- TiRu/CdZnTe2(001): ML-r²SCAN with HSE06 band edges (remark: this method failed a lab check) electron barrier 0.8 eV
- Cu2AgPS4(010) surface (space group Pmn21, no. 31), from the bulk band edges: ML-HSE06 ionization potential 5.8 eV
- ZrAg2Cs2S4 (space group P42/mcm, no. 132): ML-r2SCAN electronic permittivity by r2SCAN 4.5
- Na2SeO3 (space group P21/c): ML-r2SCAN electronic permittivity 2.7
- Cs3KAlZn4P5 (space group P3121): ML-HSE06 estimated band gap 1.6 eV
- MnZnCuCaSe4 (space group Pc, no. 7): ML-r2SCAN estimated band gap 0.0 eV
- Mg2SrN2 (space group P-3m1, no. 164), V(N): ML-HSE06 (remark: further charges may be stable) transition level above valence band (+1/0) 2.9 eV
- cubic LiCl(100)/SnGe2(010) (Cmcm) interface, lattice match 2: ML-r²SCAN+rVV10 (remark: this method failed a lab check) work of separation 0.3 J/m²
- PdAgSbSe3(010) surface (space group Cc, no. 9): ML-r2SCAN surface energy 0.3 J/m²
- Au5Y2Si3(110) surface (space group Cmc21, no. 36): ML-r2SCAN work function 4.2 eV
- Li3KSiO4 (space group I41/a, no. 88), O(i): ML-HSE06 (remark: further charges may be stable) transition level above valence band (+1/0) 0.8 eV
- β-Ga2O3/β-In0.5Al1.5O3 heterojunction, coherently strained to (001)-oriented β-Al0.75Ga1.25O3: an ML model of a dielectric-dependent hybrid + SOC (remark: this method failed a lab check) hole barrier from the first layer into the second 0.2 eV
- ordered Si0.875Sn0.125BAs (space group C2, no. 5): ML-r2SCAN electronic permittivity by r2SCAN 12
- Tc3Ge2As (space group P212121, no. 19): ML-r²SCAN+rVV10 shear modulus 78 GPa
- C4H8ClNO2S (space group P21/c), (010) surface, from the bulk band edges: ML-HSE06 ionization potential 6.9 eV
- MgEr2B4O10 (space group P21/c, no. 14): ML-r2SCAN hole mass 8 m_e